This document contains no calculations or measurements, only machine-learned estimates of what each named method would give. Some random noise has been added.

Estimated interfacial segregation energy (energy at the preferred interface site, taking the semiconductor interior as zero) for an interstitial Ag atom at the junction of Ti2AlN (MAX phase) and Si(110) (remark: an idealized interface) (ML-r2SCAN): about -2.7 eV.
Density functional theory with ML-r2SCAN+rVV10 puts the work of separation (relaxed, with the impurity staying on whichever surface gives the lower energy) for the Cu(001)/Sb2O3(100) (valentinite structure) interface with 0.19 ML of C (remark: this method failed a lab check: a work of adhesion's change between two substrates) at 0.33 J/m².
For Pb(111) in contact with Zr-ended Zr2SnC(0001) (211 MAX structure) across an interface containing 5.8e14 Zr atoms per square centimetre (remark: this method has passed no lab check, and failed one on pairs that react), the relaxed interfacial work of separation at the ML-r2SCAN+rVV10 level of theory is about 2.7 J/m2.
The ML-r2SCAN+rVV10 result for the relaxed film-substrate work of separation of the Au(001)/scheelite-type HfGeO4(001) boundary decorated with 7.7 atoms of Ti per square nanometre (remark: this method failed a lab check: a work of adhesion's change between two substrates) is 2.6 J/m².
The ML-HSE06 result for the neutral complex binding energy of the 1NN complex of substitutional H on the O site with a single Ga atom replacing Ge in rutile GeO2 is 0.9 eV.
Based on ML-HSE06, the pair dissociation energy (energy needed to split the neutral pair into isolated neutral defects) for an interstitial Ni atom paired with the Zn_Si substitutional defect at nearest-neighbour distance in Si is estimated at about 1.7 eV.
For the bulk-to-interface segregation energy for the Sb_Si substitutional defect where CaGe meets Si(001) (remark: an idealized interface), the ML-r2SCAN value is -1.66 eV.
Checked the ML-r2SCAN best-site segregation energy (interface minus semiconductor interior) for an extra Fe atom between lattice sites at the boundary between SiGe(110) and a film of Nb3Ge (remark: an idealized interface) and got -2.7 eV.
Evaluating the binding energy (energy released when two neutral defects form a neutral pair) for N at a site normally held by Si with the Ni_Si substitutional defect as its nearest neighbour in SiGe with ML-HSE06 gives 1.1 eV.
